# A fitted model's guesses for possibly hypothetical materials (not simulated directly)

KLaS$_{2}$ (0001)/LiZnP (110) / ML-r²SCAN+rVV10 with HSE06 band edges / valence band discontinuity ΔE$_{v}$ (positive if higher in KLaS$_{2}$) -0.6 eV
NaSbO3/PbSn0.25Ti0.75O3 on PrScO3(001) / an ML model of a dielectric-dependent hybrid with spin–orbit coupling (remark: this method failed a lab check) / valence band discontinuity ΔE$_{v}$ (positive if higher in NaSbO$_{3}$) -1.4 eV
Sr$_{4}$PtBi$_{2}$ (I$\bar{4}$3d) / ML-r²SCAN+rVV10 / G-modulus 19 GPa
Hf$_{6}$RhAs$_{2}$(11$\bar{2}$2) (P$\bar{6}$2m) / ML-DFT (r2SCAN) / workfunction 3.8 eV
Hf$_{4}$SiC$_{2}$ (P$\bar{3}$m1) / ML-DFT (r2SCAN) / bulk modulus K 167 GPa
non-crystalline Fe$_{0.84}$B$_{0.12}$K$_{0.04}$ / ML-DFT (r2SCAN) (remark: a learned potential made the glass) / formation energy 0.1 eV atom⁻¹
Sr$_{5}$LiHf$_{3}$IrO$_{15}$ (P$\bar{1}$), neutral oxygen monovacancy (VO), O-rich / ML-DFT (r2SCAN) / E$_{f}$ 1.4 eV
Se$_{0.36}$As$_{0.33}$Ge$_{0.31}$ glass / ML-r²SCAN+rVV10 (remark: a learned potential made the glass) / Young's modulus 28 GPa
CaMnSi$_{3}$O$_{9}$ (C2/m) / ML-r²SCAN+U and HSE06 / ε(0) 9
CsLuGaGe$_{3}$As$_{5}$ (P2$_{1}$) / ML-r²SCAN+rVV10 / effective mass of a hole (m*$_{h}$) 0.7 m_e
rhombohedral Ga3PO7(11-20)/orthorhombic Cu2ZnGeS4(110) heterointerface / ML-r²SCAN+rVV10 with HSE06 band edges / valence band discontinuity ΔE$_{v}$ (positive if higher in Ga$_{3}$PO$_{7}$) -2.8 eV
CaRuPtAs2 (I-4m2) / ML-DFT (r2SCAN) / plasma energy 3.6 eV